Rough figures, taken from calculations and perturbed at random

* diamond-cubic Ge (space group Fd-3m), complex of substitutional Bi on the Ge sublattice and an O atom at an interstitial site: approximate HSE06 (remark: the host may rearrange around Bi_Ge–O_i(-1)) E(+1/-1) − E_VBM 0.86 eV
* α-quartz SiO2, interstitial Cu atom paired with a single S atom replacing O at nearest-neighbour distance: approximate HSE06 (remark: the host may rearrange around S_O–Cu_i(-1); the host may rearrange around Cu_i(-1)) binding energy (positive if they attract) (S_O(0) + Cu_i(-1) → S_O–Cu_i(-1)) 0.52 eV
* Al2O3 (space group R-3c), Zr(i) in the +4 charge state, corundum: approximate r2SCAN (remark: 2 of the search's elastic bands or relaxations gave no result, which could hide a lower path) hopping barrier for long-range diffusion (in all three dimensions) 4.65 eV
* polar orthorhombic HfO2, one Zr atom in place of a host Hf atom and one Y atom in place of a host Hf atom side by side: approximate HSE06 complex binding energy for total charge -1 -0.25 eV
* fluorite CaF2, vacant fluorine site: approximate HSE06 thermodynamic charge transition level (0/-1) from the valence band 8.31 eV
* silicon, extra C atom between lattice sites as a nearest neighbour of one Al atom in place of a host Si atom: approximate HSE06 (remark: Al_Si–C_i can rearrange into a lower defect) 0/-1 charge-state transition energy above the VBM 0.16 eV
* ZnSe, Ga substituting Zn and migrating via a Zn vacancy, q = -1, zinc-blende: approximate r2SCAN energy barrier for diffusion (excluding formation) (in all three dimensions) 1.83 eV
* zinc-blende GaAs, In_Ga-H_i complex: approximate HSE06 binding energy associated with In_Ga(0) + H_i(+1) → In_Ga–H_i(+1) -0.34 eV
* wurtzite GaN, V_Ga defect and Cd on the Ga sublattice side by side: approximate HSE06 (remark: Cd_Ga–v_Ga(0) can rearrange into a lower defect; the host may rearrange around Cd_Ga–v_Ga(0); Cd_Ga–v_Ga can rearrange into a lower defect) binding energy (positive if they attract) (Fermi level at mid-gap) 0.02 eV
* beta-Si3N4 (space group P63/m), Ge substituting for Si paired with Mg substituting for Si: approximate HSE06 binding energy of the -1 complex 0.31 eV
* 2H-MoS2, P_S-V_Mo complex: approximate HSE06 (remark: P_S–v_Mo(0) can rearrange into a lower defect; P_S–v_Mo can rearrange into a lower defect) binding energy of the neutral pair 1.74 eV
* HfZrO4 (space group Pc), interstitially diffusing B in the +3 charge state, ordered ferroelectric: approximate HSE06 long-range migration barrier (along [1 0 0]) 1.83 eV
* ZrO2 (space group P42/nmc), interstitial F [-1], tetragonal: approximate HSE06 (remark: With this defect the whole of the smaller supercell can distort from the tetragonal structure, and fall in r2SCAN by 0.4 eV) migration barrier (in all three dimensions) 1.46 eV
* β-Ga2O3 (space group C2/m), Li occupying one Ga site with the Al-on-Ga substitution as its nearest neighbour: approximate HSE06 binding energy for E_F pinned at mid-gap 0.15 eV
* hexagonal La2O3, Y occupying one La site paired with a single Hf atom replacing La at nearest-neighbour distance: approximate HSE06 0/-1 ionization level above the VBM 4.97 eV
* GeO2, Au(i) with charge +1, rutile: approximate HSE06 long-range migration barrier (along [0 0 1]) 0.21 eV
* cubic Sc2O3, substitutional Al on the Sc sublattice paired with a Mg atom occupying a Sc site: approximate HSE06 (remark: the host may rearrange around Al_Sc–Mg_Sc(+1)) thermodynamic charge transition level (+1/0) from the valence band 0.69 eV
* In0.5Ga0.5As, with In and Ga in alternate (001) planes (the real alloy is mostly random), interstitial Hf atom, q = +2: approximate HSE06 kinetic barrier to long-range diffusion (within the (0 0 1) plane) 1.26 eV
* rhombohedral LaAlO3, nitrogen at an oxygen site beside nitrogen at an oxygen site: approximate HSE06 stabilization energy of the pair in N_O(0) + N_O(+1) → N_O–N_O(+1) 2.25 eV
* wurtzite BeO, lithium replacing a beryllium atom next to an oxygen vacancy: approximate HSE06 (remark: Li_Be–v_O(-3) is lower with its parts further apart; some electrons of Li_Be–v_O(-4) may be the host's own; Li_Be–v_O(-4) has rearranged away from the named sites; Li_Be–v_O(-4) may not be converged) (-3/-4) level measured from the valence band maximum 9.48 eV
* orthorhombic Si2N2O, nearest-neighbour configuration of Al at a site normally held by Si and a vacant O site: approximate HSE06 pair binding energy for a Fermi level at mid-gap 0.65 eV
* cubic GaSb, gallium atom occupying an antimony site next to a silicon atom occupying an antimony site: approximate HSE06 binding energy (positive if they attract) (Fermi level at the conduction band's bottom) -0.43 eV
* cassiterite (SnO2), Sb at a Sn site paired with a Sn vacancy: approximate HSE06 (remark: the host may rearrange around Sb_Sn–v_Sn(0); Sb_Sn–v_Sn can rearrange into a lower defect; the host may rearrange around v_Sn(-1); v_Sn can rearrange into a lower defect) fixed-charge binding energy for Sb_Sn(+1) + v_Sn(-1) → Sb_Sn–v_Sn(0) 0.96 eV
* wurtzite ZnO, nearest-neighbour pair of Li at a site normally held by Zn and the Mg-on-Zn substitution: approximate HSE06 (remark: Li_Zn probably holds its hole too weakly here) binding energy (positive if they attract) (Li_Zn(-1) + Mg_Zn(0) → Li_Zn–Mg_Zn(-1)) -0.11 eV